Within ML-r2SCAN with HSE06's shift, amorphous La51Hf46Sc3 oxide (remark: a learned potential made the glass; this method failed a lab check) is found to have a predicted band gap energy by the Tauc method of 5.4 eV.
amorphous B66Si28Co6 oxide was studied in ML-r2SCAN with HSE06's shift (remark: a learned potential made the glass; this method failed a lab check), where its predicted band gap energy by the Tauc method equals 6.3 eV.